Sr2Al22O33 in P1
functional: ML-r2SCAN+U
band gap pressure coefficient: 20 meV/GPa

ZrO(SeO4) in C2/c
functional: ML-r2SCAN meta-GGA
band gap pressure coefficient: 11 meV/GPa

Ra3SrSn2O6 in P-3m1
functional: ML-r2SCAN meta-GGA
band gap pressure coefficient: -3 meV/GPa

Y3CF5 in C2/c
functional: ML-r2SCAN meta-GGA
band gap pressure coefficient: 6 meV/GPa

TbCoO4Cl in C2/m
functional: ML-r2SCAN meta-GGA
remark: 4f levels left out
band gap pressure coefficient: 2 meV/GPa

Na2ZnSb(OH)O3 in P-1
functional: ML-r2SCAN meta-GGA
band gap pressure coefficient: 27 meV/GPa

NiMo2O7 in I41/amd
functional: ML-r2SCAN+U
band gap pressure coefficient: -45 meV/GPa

Zn(NO3)2 in Pmn21
functional: ML-r2SCAN meta-GGA
band gap pressure coefficient: -31 meV/GPa

BaZrTeO6 in P-31c
functional: ML-r2SCAN meta-GGA
band gap pressure coefficient: 28 meV/GPa

GdMoO4 in I41/amd
functional: ML-r2SCAN+U
band gap pressure coefficient: -3 meV/GPa

NaCl-type CsI
functional: ML-r2SCAN+rVV10
band gap pressure coefficient: 149 meV/GPa

BaGeZn2F10 in I4/mmm
functional: ML-r2SCAN meta-GGA
band gap pressure coefficient: 29 meV/GPa

ordered Mg0.2Zn0.8O in P3m1
functional: ML-r2SCAN meta-GGA
band gap pressure coefficient: 9 meV/GPa

LiLuO2 in P3m1
functional: ML-r2SCAN meta-GGA
band gap pressure coefficient: 42 meV/GPa

Ba3ITi2O9 in C2/m
functional: ML-r2SCAN+U
band gap pressure coefficient: -4 meV/GPa

YNa3S3 in Pmc21
functional: ML-r2SCAN+rVV10
band gap pressure coefficient: -12 meV/GPa

C8H6LuBrO8 in P-1
functional: ML-r2SCAN+rVV10
band gap pressure coefficient: -56 meV/GPa

Ca2CdZn2Se5 in Imm2
functional: ML-r2SCAN+rVV10
band gap pressure coefficient: 42 meV/GPa

NiSnSe3 in C2/m
functional: ML-r2SCAN+rVV10
band gap pressure coefficient: -93 meV/GPa

Sr2ScSO6 in C2/m
functional: ML-r2SCAN+U
band gap pressure coefficient: 2 meV/GPa

CaCu(CO3)F2 in Pbcm
functional: ML-r2SCAN meta-GGA
band gap pressure coefficient: -11 meV/GPa

ZnCoF5 in C2/c
functional: ML-r2SCAN+U
band gap pressure coefficient: -16 meV/GPa

Sr7Co2Te7S3 in P1
functional: ML-r2SCAN+rVV10
band gap pressure coefficient: -44 meV/GPa